Values estimated by a neural network for real and hypothetical materials (not calculations):

Task: estimate the ML-r2SCAN meta-GGA result for RaNi2GeAs (I4mm, tetragonal).
Answer: resistivity at 300 K 40.7 μΩ cm

Q: What does ML-HSE06 hybrid DFT give for Hf6H10Se2I2N2S2 (P-1, triclinic)?
A: The predicted band gap is 1.18 eV.

Task: estimate the ML-r2SCAN meta-GGA result for the (103) surface of ScCu5In7 (Imm2).
Answer: surface energy 0.81 J/m²

Q: What does ML-HSE06 hybrid DFT give for K3Cu2ZnF9 (Pm, monoclinic)?
A: The predicted band gap is 4.18 eV.

Q: What does ML-r2SCAN meta-GGA give for La3AlO6 (R-3) (at 300 K)?
A: The isotopically pure lattice thermal conductivity is 3.8 W/(m K).

Task: estimate the ML-r²SCAN+rVV10 result for MgI2(0001) on tetragonal BaTiO3(110) (remark: this method failed a lab check).
Answer: work of separation 0.26 J/m²

Task: estimate the ML-r2SCAN meta-GGA result for a neutral N monovacancy in Ba3Co(CN)3 (P6_3/m, hexagonal) (under nitrogen-rich conditions).
Answer: formation energy 3.36 eV

Q: What does an ML model of a dielectric-dependent hybrid+SOC give for the junction between β-(ScxGa1−x)2O3 (x = 0.625) and β-(AlxGa1−x)2O3 (x = 0.125), strained to β-Al0.25Ga1.75O3 (−201) (remark: this method failed a lab check)?
A: The electron barrier from the first layer into the second is -1.11 eV.

Task: estimate the ML-r2SCAN meta-GGA result for a (001)-oriented surface of NbWAl6 (P4/mmm, tetragonal).
Answer: surface energy 1.99 J/m²

Q: What does ML-r²SCAN+rVV10 give for a (203)-oriented surface of Nb6In6Ge3Te23Se4 (P-1, triclinic)?
A: The surface energy is 0.29 J/m².

Q: What does ML-r²SCAN+rVV10 give for amorphous Ge18Ag27Te44Se11 (remark: a learned potential made the glass)?
A: The formation energy is 0.00 eV/atom.

Task: estimate the ML-HSE06 hybrid DFT result for amorphous Ga22Si5S73 (remark: a learned potential made the glass).
Answer: predicted gap without tail states 2.56 eV

Q: What does ML-r²SCAN+rVV10 with HSE06 band edges give for the VNi3(001)/BAsO4(100) interface (remark: this method failed a lab check)?
A: The electron barrier is 1.85 eV.

Task: estimate the ML-r²SCAN with HSE06 band edges result for ZrCr2 on c-BN(110) (remark: this method failed a lab check).
Answer: electron barrier 3.05 eV

Q: What does ML-r2SCAN meta-GGA give for LiBiSeTe (R3m, rhombohedral)?
A: The hole mass is 0.72 m_e.

Task: estimate the ML-r2SCAN meta-GGA result for a (011)-oriented surface of InGaGeO5 (Pnma, orthorhombic).
Answer: surface energy 0.99 J/m²